Estimates from a network trained on simulations:

Within ML-r²SCAN, Li4GeC4 (space group P21/m) is found to have a P-wave velocity V_P of 7.09 km/s.

Within ML-r²SCAN, monoclinic AuTh2S4 (space group #8) is found to have a P-wave velocity V_P of 3.66 km/s.

Within ML-r²SCAN+rVV10, rhombohedral Co2BPSe6 (space group #146) is found to have a P-wave velocity V_P of 4.25 km/s.

rhombohedral Ba2ThZrFe2Pt2 (space group #148) was studied in ML-r²SCAN, where its P-wave velocity V_P equals 2.93 km/s.

tetragonal GaScN2 (space group #122) was studied in ML-r²SCAN, where its P-wave velocity V_P equals 7.22 km/s.

tetragonal Zr4Ti3In2SnIr4 (space group #127) was studied in ML-r²SCAN, where its P-wave velocity V_P equals 4.93 km/s.

tetragonal Hf16Ta16PdRh7 (space group #115) was studied in ML-r²SCAN, where its P-wave velocity V_P equals 4.21 km/s.

Within ML-r²SCAN, BaLuIn2Sn2 (space group P-3m1) is found to have a P-wave velocity V_P of 3.21 km/s.

Within ML-r²SCAN, tetragonal AlMn (space group #123) is found to have a P-wave velocity V_P of 6.36 km/s.

Within ML-r²SCAN+U, Sr4FeSO8 (space group C2/m) is found to have a P-wave velocity V_P of 6.18 km/s.

Within ML-r²SCAN, Mg2PtGaO6 (space group P21/c) is found to have a P-wave velocity V_P of 6.57 km/s.

Within ML-r²SCAN+rVV10, monoclinic NiGeTe (space group #14) is found to have a P-wave velocity V_P of 4.67 km/s.

orthorhombic Y3Zn4Ga2 (space group #26) was studied in ML-r²SCAN, where its P-wave velocity V_P equals 4.92 km/s.

rhombohedral Y8ON3S3 (space group #166) was studied in ML-r²SCAN, where its P-wave velocity V_P equals 6.46 km/s.

Within ML-r²SCAN+U, triclinic Hf9O17 (space group #2) is found to have a P-wave velocity V_P of 5.69 km/s.

Within ML-r²SCAN, tetragonal PtIn4 (space group #123) is found to have a P-wave velocity V_P of 3.24 km/s.

hexagonal La2AgSb2 (space group #194) was studied in ML-r²SCAN+rVV10, where its P-wave velocity V_P equals 3.94 km/s.

Within ML-r²SCAN, tetragonal Ti4Ag3Pd (space group #123) is found to have a P-wave velocity V_P of 4.95 km/s.

tetragonal Hf2ZrBi (space group #139) was studied in ML-r²SCAN, where its P-wave velocity V_P equals 3.68 km/s.

tetragonal La2Ni4AlGe3 (space group #115) was studied in ML-r²SCAN, where its P-wave velocity V_P equals 4.95 km/s.

Ti2Ni2Al (space group P4/mbm) was studied in ML-r²SCAN, where its P-wave velocity V_P equals 6.71 km/s.

Within ML-r²SCAN, tetragonal ZrZn2Si3 (space group #139) is found to have a P-wave velocity V_P of 6.12 km/s.

triclinic La11W12O36 (space group #1) was studied in ML-r²SCAN+U, where its P-wave velocity V_P equals 5.21 km/s.

orthorhombic Ca6Y2ZnIn7 (space group #38) was studied in ML-r²SCAN, where its P-wave velocity V_P equals 3.99 km/s.